ML-r2SCAN with HSE06's shift gives amorphous Al79Ti16Hf5 oxide (remark: a learned potential made the glass; this method failed a lab check) a predicted E_Tauc of 4.38 eV.
ML-r2SCAN with HSE06's shift predicts that glassy Si-doped HfO2 (13 cation % Si) (remark: a learned potential made the glass; this method failed a lab check) has a predicted E_Tauc of 5.59 eV.
ML-r2SCAN with HSE06's shift gives glassy silicon niobium zirconium oxide (Si0.5Nb0.38Zr0.12O2.19) (remark: a learned potential made the glass; this method failed a lab check) a predicted E_Tauc of 4.62 eV.
ML-r2SCAN with HSE06's shift predicts that glassy Si-Sr-B-O (cation ratio Si:Sr:B = 83:13:4) (remark: a learned potential made the glass; this method failed a lab check) has a predicted E_Tauc of 6.87 eV.
ML-r2SCAN with HSE06's shift predicts that glassy As-Sb-Ge-Sn (33 at.% Sb, 13 at.% Ge and 8 at.% Sn, balance As) (remark: a learned potential made the glass; this method failed a lab check) has a predicted E_Tauc of 0.29 eV.
ML-r2SCAN with HSE06's shift predicts that glassy hafnium niobium lutetium oxide (Hf0.51Nb0.39Lu0.1O2.145) (remark: a learned potential made the glass; this method failed a lab check) has a predicted E_Tauc of 4.36 eV.
ML-r2SCAN with HSE06's shift gives glassy zirconium hafnium barium lanthanum oxide (Zr0.32Hf0.27Ba0.23La0.18O1.68) (remark: a learned potential made the glass; this method failed a lab check) a predicted E_Tauc of 5.28 eV.
ML-r2SCAN with HSE06's shift gives glassy barium silicon oxide (Ba0.7Si0.3O1.3) (remark: a learned potential made the glass; this method failed a lab check) a predicted E_Tauc of 4.79 eV.
ML-r2SCAN with HSE06's shift gives glassy titanium silicon tungsten oxide (Ti0.42Si0.3W0.28O2.28) (remark: a learned potential made the glass; this method failed a lab check) a predicted E_Tauc of 4.21 eV.
ML-r2SCAN with HSE06's shift predicts that glassy Sb-Te-Mg-Ge (27 at.% Te, 20 at.% Mg and 13 at.% Ge, balance Sb) (remark: a learned potential made the glass; this method failed a lab check) has a predicted E_Tauc of 0.67 eV.
ML-r2SCAN with HSE06's shift predicts that glassy silicon zinc barium potassium oxide (Si0.66Zn0.18Ba0.11K0.05O1.635) (remark: a learned potential made the glass; this method failed a lab check) has a predicted E_Tauc of 5.24 eV.
ML-r2SCAN with HSE06's shift predicts that amorphous In25Se48Te27 (remark: a learned potential made the glass; this method failed a lab check) has a predicted E_Tauc of 0.95 eV.